Li4ZnGa2 in R3m, no. 160, (0001)-oriented surface by ML-r2SCAN => specific surface energy 0.63 J m⁻²